Approximate values from a learned model for real and hypothetical materials (not first-principles results):

With ML-r2SCAN meta-GGA, we obtain for a neutral oxygen monovacancy (V(O)) in K5ErMo4O16 (potassium erbium molybdenum oxide) (No. 88) (O-rich limit) a formation energy of 5.06 eV. Calculations on an oxygen monovacancy (V(O)) in Ca3Sc2O6 (calcium scandium oxide) (No. 139) with ML-HSE06 hybrid DFT (remark: further charges may be stable) yield a transition level above valence band (+1/0) of 3.71 eV. With ML-r2SCAN+rVV10, we obtain for B9H12N4O2S (No. 12) a hole mass of 8.2 m_e. Calculations on the (010) surface plane of RuIrS4 (ruthenium iridium sulfide) (No. 65) with ML-RPBE yield an adsorption energy of OOH by RPBE of 3.85 eV. With ML-r2SCAN meta-GGA, we obtain for the (130) surface plane of Pr3AlO6 (praseodymium aluminum oxide) (No. 36) a surface energy of 1.13 J/m2. With ML-r2SCAN+rVV10, we obtain for amorphous GeAsSe (atomic ratio Ge:As:Se = 2:9:89) (remark: a learned potential made the glass) a density of 4.23 g/cm³. Calculations on GaPO4(01−12) covered by Zn(0001) with ML-r2SCAN+rVV10 with HSE06 band edges yield an electron barrier of 2.13 eV. With an ML model of a dielectric-dependent hybrid + SOC, we obtain for a β-(Al0.375Ga0.625)2O3/β-(In0.125Ga0.875)2O3 heterostructure, (010) orientation, at the in-plane lattice constant of β-Al0.25Ga1.75O3 (remark: this method failed a lab check) a hole barrier from the first layer into the second of 0.04 eV. Calculations on a Ca5Ag3/Si(001) Schottky junction with ML-r2SCAN with HSE06 band edges (remark: this method failed a lab check) yield an electron barrier of 0.19 eV. With ML-r2SCAN with HSE06 band edges, we obtain for an AuGa2/c-BN(110) Schottky junction (remark: this method failed a lab check) an electron barrier of 2.32 eV. Calculations on hübnerite (MnWO4) with ML-r2SCAN+U yield a hole mass of 5.4 m_e. Calculations on F on O's site in BaCaO2 (Pnma) (in the growth that favours it most) with ML-r2SCAN with HSE06 band edges (remark: further charges may be stable) yield a formation energy with Fermi level in mid gap of -0.85 eV. Calculations on amorphous In–Si–Zn–O (29.4 at.% In, 6 at.% Si, 4.4 at.% Zn and 60.3 at.% O) with ML-r2SCAN+rVV10 (remark: a learned potential made the glass) yield a density of 6.13 g/cm³. With ML-r2SCAN+rVV10, we obtain for LiF(100) on MgSiN2(010) (remark: this method failed a lab check) a work of separation of 1.01 J/m². With ML-HSE06 hybrid DFT, we obtain for MgInAcO4 (magnesium indium actinium oxide) (No. 40) an electronic permittivity of 3.82. With ML-RPBE, we obtain for the (221) surface of Pt5MgAl2 (Cmmm) an adsorption energy of CO by RPBE of -1.47 eV.